Estimated by a model fitted to DFT

When tetragonal TlInTe2(110) deposited on cubic CaO(100) is calculated with surrogate r2SCAN+rVV10, the separation work is 0.41 J/m². When tetragonal CdGeAs2(110) deposited on cubic TiNiSn(110) is calculated with surrogate r2SCAN+rVV10, the separation work is 2.5 J/m². When Pm-3m YPd3(100) on Pm-3m LaZn(100) is calculated with surrogate r2SCAN+rVV10, the separation work is 3.53 J/m². When the calcium hexaboride-type YB6(111)–Ba(110) interface is calculated with surrogate r2SCAN+rVV10 (remark: this method has passed no lab check, and failed one on pairs that react), the ideal work of separation (W_sep) is 1.33 J/m². We ran surrogate r2SCAN+rVV10 on R-3m PtCoO2(0001) on R-3m RbLuO2(0001) (remark: this method failed a lab check: work of separation) and found that its separation work is 1.45 J/m². When the CrB-type YSi(111)–NiAl(110) interface is calculated with surrogate r2SCAN+rVV10 (remark: this method has passed no lab check, and failed one on pairs that react), the ideal work of separation (W_sep) is 2.25 J/m². When cubic LaZn(100) deposited on bcc Mo(111) is calculated with surrogate r2SCAN+rVV10, the separation work is 3.74 J/m². We ran surrogate r2SCAN+rVV10 on fcc Ni(100) deposited on cubic GaSb(110) (remark: this method failed a lab check: work of separation) and found that its separation work is 2.47 J/m². When orthorhombic Cu3Ge(001) deposited on bcc Nb(100) is calculated with surrogate r2SCAN+rVV10, the separation work is 3.61 J/m². When tetragonal CoPt(101) deposited on rhombohedral Bi2Se3(0001) is calculated with surrogate r2SCAN+rVV10 (remark: this method failed a lab check: work of separation), the separation work is 1.16 J/m². We ran surrogate r2SCAN+rVV10 on skutterudite IrSb3(110) deposited on cubic BAs(110) and found that its separation work is 1.56 J/m². We ran surrogate r2SCAN+rVV10 on C2/m TiO(20-1) on Fm-3m CrN(100) (remark: this method failed a lab check: work of separation) and found that its separation work is 3.65 J/m².